formula, theory, remark, conduction band step from β-Al1.25In0.5Ga0.25O3 to β-AlIn0.25Ga0.75O3 [eV]
junction between β-Al1.25In0.5Ga0.25O3 and β-AlIn0.25Ga0.75O3 on a (001) β-Al1.5In0.25Ga0.25O3 substrate, an ML model of a dielectric-dependent hybrid + spin-orbit coupling, this method failed a lab check, 0.14